Approximate values from a learned model for known or invented materials (not first-principles results)

Calculations on the point defect V_S in Al4Zn7P2S18 in No. 10 with ML-r2SCAN with HSE06 band edges (remark: further charges may be stable) yield an E(+1/0) - E_VBM of 0.9 eV.